A fitted model's guesses for known or invented materials

ML-DFT-r2SCAN predicts that SrMgZn₂Si₂ in P-3m1 has an E_f of -0.31 eV/atom.